Predictions of a model fitted to DFT for materials that may not exist

Zn6Ga6Fe2Ni3Pd (P4/mmm) / ML-r2SCAN / transverse acoustic velocity 2.53 km/s